Surrogate-model predictions

diamond cubic Si (Fd-3m), interstitial Cl next to interstitial Mn
functional: ML-estimated DFT-HSE06
pairing energy for EF at the CBM (energy cost of separating the pair): 1.31 eV

tetragonal rutile SnO2, niobium–scandium complex (Nb_Sn–Sc_Sn)
functional: surrogate DFT-HSE06
pairing energy for (Nb_Sn-Sc_Sn)[0] from Nb_Sn[1+] + Sc_Sn[1-] (energy cost of separating the pair): 0.78 eV

monoclinic HfO2 (P21/c), migration of the iron interstitial, neutral charge state
functional: estimated DFT-r2SCAN
migration barrier: 2.33 eV

diamond-cubic C (Fd-3m), migration of the molybdenum interstitial, 2+ charge state
functional: estimated DFT-HSE06
migration barrier: 3.41 eV

GaN, cadmium–potassium complex (Cd_Ga–K_i)
functional: surrogate DFT-HSE06
pairing energy for EF at midgap (energy cost of separating the pair): 0.64 eV

wurtzite AlN (P63mc), Fe on Al's site next to Ga on Al's site
functional: ML-estimated DFT-HSE06
pairing energy for EF at the CBM (energy cost of separating the pair): -0.01 eV

sinoite (Si2N2O), barium–germanium complex (Ba_Si–Ge_Si)
functional: estimated DFT-HSE06
pairing energy for neutral pair from neutral constituents (energy cost of separating the pair): 0.45 eV

zinc-blende GaP (F-43m), In on Ga's site next to Re on Ga's site
functional: ML-predicted DFT-HSE06
remark: shallow levels aren't counted
(0/1-) defect level above the top of the valence band: 1.9 eV

GaAs, fluorine–rhenium complex (F_As–Re_Ga)
functional: ML-DFT-HSE06
pairing energy for (F_As-Re_Ga)[0] from F_As[0] + Re_Ga[0] (energy cost of separating the pair): 0.99 eV

ordered zincblende SiGe (F-43m), migration of the chromium interstitial, 3+ charge state
functional: ML-estimated DFT-HSE06
migration barrier: 1.34 eV

3C-SiC (F-43m), migration of the tungsten interstitial, 3+ charge state
functional: ML-DFT-r2SCAN
migration barrier: 2.23 eV

tetragonal SnO (P4/nmm), migration of the zirconium interstitial, 4+ charge state
functional: surrogate DFT-HSE06
migration barrier: 1.28 eV